ML estimates for materials that may not exist (not first-principles results):

Mn2ZrN2 (P-3m1) by ML-r2SCAN+rVV10 -> shear modulus 97 GPa
Sb (0001) (R-3m) covered by Ti (10-10) (P63/mmc) by ML-r2SCAN+rVV10 (remark: this method failed a lab check) -> work of separation 2.53 J/m²
amorphous Si66Hf34 oxide by ML-r2SCAN+rVV10 (remark: a learned potential made the glass) -> Young's modulus 76 GPa
BaRaCu2S2F2 (P4mm) by ML-r²SCAN -> bulk modulus 62 GPa
AgMoO2(AsO4) (Pna21) by ML-r2SCAN+rVV10 -> hole mass 9.1 m_e
Ac3Rh2 (R-3) by ML-r²SCAN -> formation energy -0.63 eV per atom
NaCrP2S6 (Fdd2) by ML-r²SCAN -> shear modulus 12.4 GPa
Na4U2HgS9O8 (Cm) by ML-r²SCAN -> electron effective mass 23.3 electron masses
Be2AlP5 (I-4) by ML-r²SCAN -> mean lattice thermal conductivity with one isotope of each element at 300 K by the Boltzmann equation in r2SCAN 69 W/(m K)
Na2CuTe3 (Immm) by ML-r²SCAN -> bulk modulus 31.3 GPa
monolayer phosphorene on Rh(111) by ML-r2SCAN+rVV10 -> unrelaxed work of separation 3.84 J/m²
Na7Ca2Pd (P4/nmm) by ML-r²SCAN -> plasma frequency 4.52 eV
La2CuO5(10-2) (P21/c) by an ML model of the study of adsorption in HSE06+D4 (starting from r2SCAN's structures) -> adsorption energy of OH by HSE06+D4 1.27 eV
Au(001) on CaO(001) (rock salt structure) by ML-r2SCAN+rVV10 with HSE06 band edges -> electron barrier 3.43 eV
Ni (001)–CaMoO4 (112) interface by ML-r2SCAN+rVV10 with HSE06 band edges -> electron barrier 0.74 eV
PtW on amorphous SiO2 by ML-r²SCAN (remark: a learned potential made the glass) -> unrelaxed work of separation 0.74 J/m²